# Output of a DFT surrogate for possibly hypothetical materials

[ML-r²SCAN with HSE06 band edges] Ba₄Ta₂O₉ (P6₃/m), substitutional bromine on the oxygen site (Br_{O}) (remark: further charges may be stable): transition level above valence band (+1/0) = 4.30 eV
[ML-DD-RSH-CAM] CaMgRh₂O₅ (Pnma), vacant calcium site (Vac_{Ca}) (remark: further charges may be stable): transition level above valence band (+1/0) = 0.38 eV
[ML-r²SCAN with HSE06 band edges] cadmium metavanadate (C2/m), substitutional indium on the cadmium site (In_{Cd}) (remark: further charges may be stable): transition level above valence band (+1/0) = 2.82 eV
[ML-r²SCAN with HSE06 band edges] InAu₂N₃ (Cmc2₁), lithium interstitial (Liᵢ) (remark: further charges may be stable): transition level above valence band (+1/0) = 1.14 eV
[ML-DFT-HSE06] yttrium niobate (C2/c), substitutional zirconium on the yttrium site (Zr_{Y}) (remark: further charges may be stable): transition level above valence band (+1/0) = 4.34 eV
[ML-DFT-HSE06] Ba3HfF10 (Cmcm), Sm on Ba's site (remark: further charges may be stable; 4f levels left out): transition level above valence band (+1/0) = 8.21 eV
[ML-r²SCAN with HSE06 band edges] NaCa2C3H (P212121), C vacancy (remark: further charges may be stable): transition level above valence band (+1/0) = 1.31 eV
[ML-r²SCAN with HSE06 band edges] CuAlO2 (R-3m), Er on Cu's site (remark: further charges may be stable; 4f levels left out): transition level above valence band (+1/0) = 2.86 eV
[ML-DFT-HSE06] Al₂GeSe (I4̄2d), selenium-on-germanium antisite (Se_{Ge}) (remark: further charges may be stable): transition level above valence band (+1/0) = 1.60 eV
[ML-DD-RSH-CAM] calcium molybdate (C2/m), vacant oxygen site (Vac_{O}) (remark: further charges may be stable): transition level above valence band (+1/0) = 5.45 eV
[ML-r²SCAN with HSE06 band edges] ZnMoO3F2 (Cmcm), O on F's site (remark: further charges may be stable): transition level above valence band (+1/0) = 0.95 eV
[ML-DFT-HSE06] Sr₃P₄ (Fdd2), substitutional chlorine on the phosphorus site (Cl_{P}) (remark: further charges may be stable): transition level above valence band (+1/0) = 0.46 eV